Machine-learning estimates for possibly hypothetical materials

When Ni₃V₂Hf₂Y₅ (space group Pm, #6) is calculated with ML-r²SCAN, the volume-normalized absorption cross section of a small nanosphere in water (400–700 nm) is 16 μm²/μm³.
When Y₈As₃Te₄S (space group R3̄m, #166) is calculated with ML-r2SCAN+rVV10, the volume-normalized absorption cross section of a small nanosphere in water (400–700 nm) is 14 μm²/μm³.
We ran ML-r²SCAN on LaZn11Al (space group C2/m) and found that its volume-normalized absorption cross section of a small nanosphere in water (400–700 nm) is 7.9 μm²/μm³.
We ran ML-r²SCAN on SnZnY₄ (space group C2/c, #15) and found that its volume-normalized absorption cross section of a small nanosphere in water (400–700 nm) is 22 μm²/μm³.
When AlRh₂Zr (space group P4/mmm, #123) is calculated with ML-r²SCAN, the volume-normalized absorption cross section of a small nanosphere in water (400–700 nm) is 13 μm²/μm³.
When CuTaSi₂ (space group P4/nmm, #129) is calculated with ML-r²SCAN, the volume-normalized absorption cross section of a small nanosphere in water (400–700 nm) is 9 μm²/μm³.
When Ca2InScSe4 (space group Pmmm) is calculated with ML-r²SCAN, the volume-normalized absorption cross section of a small nanosphere in water (400–700 nm) is 4.2 μm²/μm³.
When CuMoLa₂Ge₄ (space group Amm2, #38) is calculated with ML-r²SCAN, the volume-normalized absorption cross section of a small nanosphere in water (400–700 nm) is 14 μm²/μm³.
We ran ML-r²SCAN on ZrCu₃Ni₂ (space group Cmmm, #65) and found that its volume-normalized absorption cross section of a small nanosphere in water (400–700 nm) is 14 μm²/μm³.
We ran ML-r²SCAN on Au₆Ga₅Sc₄Y₉ (space group Imm2, #44) and found that its volume-normalized absorption cross section of a small nanosphere in water (400–700 nm) is 21 μm²/μm³.
When MgAu₄Ag₅ (space group C2/m, #12) is calculated with ML-r²SCAN, the volume-normalized absorption cross section of a small nanosphere in water (400–700 nm) is 36 μm²/μm³.
When MgGeCuAg (space group F4̄3m, #216) is calculated with ML-r²SCAN, the volume-normalized absorption cross section of a small nanosphere in water (400–700 nm) is 11 μm²/μm³.
When TiGaNi₂Co₂Fe₂ (space group I4/mmm, #139) is calculated with ML-r²SCAN, the volume-normalized absorption cross section of a small nanosphere in water (400–700 nm) is 12 μm²/μm³.
We ran ML-r²SCAN on Sr3Cu8Au (space group R3m) and found that its volume-normalized absorption cross section of a small nanosphere in water (400–700 nm) is 24 μm²/μm³.
When NbTi₄N (space group C2/c, #15) is calculated with ML-r²SCAN, the volume-normalized absorption cross section of a small nanosphere in water (400–700 nm) is 13 μm²/μm³.
We ran ML-r²SCAN on Pt₆CoN (space group Fm3̄m, #225) and found that its volume-normalized absorption cross section of a small nanosphere in water (400–700 nm) is 14 μm²/μm³.
When Nb₄MnO₆ (space group P4/mmm, #123) is calculated with ML-r²SCAN, the volume-normalized absorption cross section of a small nanosphere in water (400–700 nm) is 17 μm²/μm³.
We ran ML-r²SCAN on Mo₃PdAs (space group Cmcm, #63) and found that its volume-normalized absorption cross section of a small nanosphere in water (400–700 nm) is 9 μm²/μm³.
We ran ML-r²SCAN on TaScP (space group P6̄2m, #189) and found that its volume-normalized absorption cross section of a small nanosphere in water (400–700 nm) is 13 μm²/μm³.
We ran ML-r²SCAN on V₂ZrScSb₂ (space group I4mm, #107) and found that its volume-normalized absorption cross section of a small nanosphere in water (400–700 nm) is 15 μm²/μm³.
We ran ML-r²SCAN on Ga₄CuRuMg₂ (space group Amm2, #38) and found that its volume-normalized absorption cross section of a small nanosphere in water (400–700 nm) is 13 μm²/μm³.
We ran ML-r²SCAN on SnY₄C₂Sb (space group P6̄m2, #187) and found that its volume-normalized absorption cross section of a small nanosphere in water (400–700 nm) is 22 μm²/μm³.
When GaAu (space group Cmcm, #63) is calculated with ML-r²SCAN, the volume-normalized absorption cross section of a small nanosphere in water (400–700 nm) is 10 μm²/μm³.
We ran ML-r²SCAN on Mo₁₆Os₇Zr₆ (space group Fm3̄m, #225) and found that its volume-normalized absorption cross section of a small nanosphere in water (400–700 nm) is 8.8 μm²/μm³.